## Ru$_{2}$B$_{3}$/AlP(001) interface
ML-r2SCAN with HSE06 band edges results
remark: this method failed a lab check
E$_{F}$ − E$_{v}$ at the interface: 1.61 eV

## Ir(001)/V$_{2}$C(110) (ζ-Fe2N structure) stack
ML-r2SCAN+rVV10 results
remark: this method failed a lab check
interfacial work of adhesion (bounded above by 2γ of the metal): 5.5 J m-2

## orthorhombic Hf$_{3}$AlC (#63)
ML-DFT (r2SCAN) results
unscreened plasma energy of the conduction electrons: 4.11 eV

## CoSn$_{2}$(110) [I4/mcm] on top of Cu(100) [Fm$\bar{3}$m], lattice match 3
ML-r2SCAN+rVV10 results
V$_{CPD}$: -0.13 eV

## HfO(OH) (Pnma)
ML-r2SCAN+U results
F$_{vib}$(100 K): 121.8 meV per atom

## KRb4Cl5 (Immm)
ML-r2SCAN+SOC results
spin-orbit-induced spin splitting in the conduction band: 0.0 meV

## tetragonal Zr$_{2}$VTc (#123)
ML-DFT (r2SCAN) results
reflectivity at 650 nm: 53.0 %

## Nd2Sb6Te9S3 (R-3)
ML-r2SCAN+rVV10 and r2SCAN results
C$_{11}$: 66 GPa

## rhombohedral SrLa$_{5}$YNi (#160)
ML-DFT (r2SCAN) results
spin polarization at the Fermi level: 1 %

## orthorhombic MgGe$_{2}$Ga (#63)
ML-DFT (r2SCAN) results
ε$_{2}$ at 2 eV excluding the intraband (Drude) term: 24.5

## Hg20H12Ge2O4Pb (P-1)
ML-r2SCAN+rVV10 shifted to the HSE06 gap results
optical birefringence (λ → ∞): 0.267

## CsBaTaS4 (Pnma), (101) surface
ML-r2SCAN+rVV10 results
estimated E$_{g}$(surface): 2.50 eV

## cubic Ba$_{4}$GeAs$_{4}$ (#218)
ML-hybrid DFT (HSE06) results
optical refractive index: 2.89

## GeSb8Te (Cm)
ML-DFT (r2SCAN) results
ε$_{2}$ at 1.5 eV excluding the intraband (Drude) term: 57.9

## tetragonal CaGe$_{4}$Te$_{8}$As$_{6}$ (#105)
ML-r2SCAN+rVV10 and r2SCAN results
maximum energy harvesting figure of merit: 0.89 GPa

## cubic CoIn$_{12}$ (#204)
ML-DFT (r2SCAN) results
speed of longitudinal sound waves: 2.99 km/s

## monoclinic La$_{3}$YReNO$_{12}$ (#13)
ML-optB86b-vdW results
net spin moment: 0.000 μB/atom

## rhombohedral K$_{7}$RaGd$_{2}$B$_{15}$O$_{30}$ (#155)
ML-r2SCAN shifted to the HSE06 gap results
long-wavelength refractive index: 1.536

## monoclinic Li$_{2}$FeAlO$_{4}$ (#7)
ML-r2SCAN+U results
estimated minimum direct energy gap: 3.48 eV

## tetragonal LaPd$_{5}$InP$_{2}$ (#123)
ML-DFT (r2SCAN) results
C$_{13}$: 120 GPa

## Os(0001)/LaScO$_{3}$(100) (orthorhombic perovskite structure) stack
ML-r2SCAN+rVV10 results
remark: this method failed a lab check
contact angle (CA): 123 deg

## monoclinic C$_{14}$H$_{14}$Se$_{2}$ (#4)
ML-r2SCAN+SOC results
magnitude of the valence-band spin splitting: 4.30 meV

## Ca2Pd3 (I4/mmm)
ML-DFT (r2SCAN) results
energy width ΔE of the hyperbolic window: 0.000 eV

## F-43m AlAs(110) on P42/mnm SnO2(110), fit 2
ML-r2SCAN+rVV10 with HSE06 band edges results
conduction-band edge of AlAs above that of SnO$_{2}$: 1.73 eV